Learned estimates of DFT results for materials that may not exist (not simulated directly).

At the ML-r2SCAN level, Mg3 O6 W1 (R-3) shows a shear modulus of 73 GPa.
At the ML-r2SCAN level, As and Ir on each other's sites in IrAs3 (Im-3) (charge: 0) shows a defect formation energy E_form of a closely spaced antisite pair of 5.47 eV.
At the ML model of a learned potential level, Si0.84Ge0.16O2 glass shows a mass density of 2.34 g/cm3.
According to ML-r2SCAN, KInCl2F2 (P4/mmm) has a shear modulus of 14.2 GPa.
According to ML-r2SCAN+D4, Cd2 S11 Ta6 Th10 (P-4) has a bulk modulus B of 116 GPa.
According to ML-HSE06 with spin-orbit coupling where it matters, averaged at 300 K, over all directions, Sc3GaN4 (Cm) has a ⟨m_h*⟩ (HSE06) of 1.49 m₀.
At the ML-r2SCAN+U level, Cr4 Ge1 Hf5 O18 (P1) shows a shear modulus of 106 GPa.
At the ML-r2SCAN level, a NbCr2 contact on Ge (110) shows a specific interfacial energy of 0.65 J m⁻².
At the ML-r2SCAN level, Au6 Ga1 Zn2 (C2/m) shows a formation energy of -0.12 eV atom⁻¹.
According to an ML model of a dielectric-dependent hybrid+SOC, the KTa0.5Nb0.5O3/SrSn0.75Ti0.25O3 heterojunction, coherently strained to (001)-oriented SrTiO3 (remark: this method failed a lab check) has a band offset CBM(second layer) − CBM(first layer) of 1.82 eV.
At the ML-r2SCAN level, Cr1 Mg4 Pd33 Ta6 (I-42m) shows a formation energy of -0.48 eV atom⁻¹.
At the ML-r2SCAN+rVV10 with HSE06 band edges level, a film of Au (111) on olivine-type Mg2SiO4 (100) shows a Schottky barrier to the conduction band of 4.39 eV.
According to ML-r2SCAN, La7 N8(1-20) (P-1) has a workfunction of 2.52 eV.
According to ML-r2SCAN+rVV10 with HSE06 band edges, a fcc Pb (100)/tetragonal ZnSiAs2 (101) Schottky contact (remark: this method failed a lab check) has a Schottky barrier to the conduction band of 1.15 eV.
According to ML-r2SCAN+U and HSE06, perovskite neodymium gallate has an electronic part of the relative permittivity (ε_el) of 4.22.
According to ML-r2SCAN, B2 Be2 F1 Ni1 O6 Rb1 (P-31c) has a shear modulus of 61 GPa.
According to an ML model of a dielectric-dependent hybrid+SOC, Ca0.5Pb0.5Zr0.25Hf0.75O3/SrSn0.75Ti0.25O3 on AgTaO3(001) (remark: this method failed a lab check) has a band offset VBM(first layer) − VBM(second layer) of 1.60 eV.
According to an ML model of the study of a defect (r2SCAN, against HSE06's band edges), an interstitial Ag atom (Ag_i) in Na1 O2 Rh1 (P6_3/mmc) (remark: further charges may be stable) has a defect formation energy at mid-gap under the most favorable growth conditions of 5.43 eV.
At the ML-HSE06 level, Ba1 La2 O12 Te4(001) (P-1) (from the bulk band edges) shows an ionization potential of 5.98 eV.
At the ML-r2SCAN+rVV10 level, a wurtz-stannite Cu2HgSiS4 (010)/trigonal ZrSe2 (0001) stack (remark: this method failed a lab check) shows a work of separation per unit area of 0.28 J m⁻².
According to ML-r2SCAN, Al1 B1 Ca1 O4 (P2_1/m) has a formation energy of -3.09 eV atom⁻¹.
According to ML-r2SCAN+rVV10, Fe14 Ge1 Hf9 Mo1 Nb4 (Pnma) has a bulk modulus B of 164 GPa.
At the ML model of a learned potential level, As33S53Sb14 glass shows a mass density of 3.47 g/cm3.
At the ML-r2SCAN level, a-HfO2 with a TiAl metal gate (remark: a learned potential made the glass; this method failed a lab check) shows a metal gate effective work function of 3.63 eV.